Estimated by a model fitted to DFT

1. Fd-3m LiZn(111) on Fm-3m Pt(111): ML-r2SCAN+rVV10 work of separation 3.26 J/m²
2. Pmmn TaNi3(100)/Cmcm YGe(010) junction: ML-r2SCAN+rVV10 work of separation 3.3 J/m²